Ni2RhZn4 (space group I4/mmm, tetragonal) by ML-r²SCAN → volume per atom 13.4 A^3/atom
HfMg2InFeCo2 (space group P3m1, trigonal) by ML-r²SCAN → longitudinal speed of sound 4.66 km s⁻¹
BaSr2Al6As6 (space group P63/mmc, hexagonal) by ML-r²SCAN → C12 33 GPa
YMg4Cu4Bi3Te12 (space group Cmm2, orthorhombic) by ML-HSE06 → estimated band gap with SOC 0.64 eV